Estimated by a model fitted to DFT

When vacancy-mediated Ag diffusion on the Ge sublattice in Ge (2+ charge state) is calculated with ML-DFT (r2SCAN), the migration barrier is 1.02 eV. When an Y–Fe defect pair (Y_Hf–Fe_Hf) in ordered Hf₀.₅Zr₀.₅O₂ (space group Pc) (chemically ordered alloy) is calculated with surrogate hybrid DFT (HSE06), the binding energy (positive if they attract) (Fe_Hf(+1) + Y_Hf(-1) → Fe_Hf–Y_Hf(0)) is 0.31 eV. We ran ML-hybrid DFT (HSE06) on an O–Zr defect pair (Oᵢ–Zr_Si) in β-Si₃N₄ and found that its binding energy (positive if they attract) (Fermi level at the conduction band's bottom) is -0.68 eV. We ran surrogate hybrid DFT (HSE06) on Ni on La's site next to W on La's site in hexagonal La2O3 (space group P-3m1) (remark: shallow levels aren't counted) and found that its transition level below conduction band (+4/+3) is 4.76 eV. We ran surrogate DFT (r2SCAN) on As hopping between interstitial positions in ZnTe (1- charge state) and found that its migration barrier is 0.67 eV. We ran surrogate hybrid DFT (HSE06) on Fe on Hf's site next to N on O's site in monoclinic HfO2 (space group P21/c) and found that its binding energy (positive if they attract) (between neutral defects) is 1.63 eV. We ran surrogate DFT (r2SCAN) on vacancy-mediated O diffusion on the Ti sublattice in TiN and found that its migration barrier is 3.35 eV. We ran surrogate hybrid DFT (HSE06) on an As–Ag defect pair (Asᵢ–Ag_In) in CuAu-type In₀.₅Ga₀.₅As (chemically ordered alloy) (remark: shallow levels aren't counted) and found that its transition level above valence band (0/-1) is 0.59 eV. We ran estimated hybrid DFT (HSE06) on C on Si's site next to interstitial vanadium (V, which isn't a vacancy) in diamond cubic Si (space group Fd-3m) and found that its binding energy (positive if they attract) (Fermi level at the valence band's top) is -0.03 eV. When a Cu–Y defect pair (Cuᵢ–Y_Ti) in anatase TiO₂ is calculated with surrogate hybrid DFT (HSE06), the binding energy (positive if they attract) (Y_Ti(+1) + Cu_i(+2) → Y_Ti–Cu_i(+3)) is -0.09 eV. We ran ML-predicted hybrid DFT (HSE06) on N on O's site next to Ta on Be's site in wurtzite BeO (space group P63mc) and found that its binding energy (positive if they attract) (N_O(-1) + Ta_Be(+2) → N_O–Ta_Be(+1)) is 2.57 eV. We ran ML-predicted hybrid DFT (HSE06) on a Cl–As defect pair (Cl_N–As_N) in AlN and found that its binding energy (positive if they attract) (Fermi level at mid-gap) is 0.06 eV.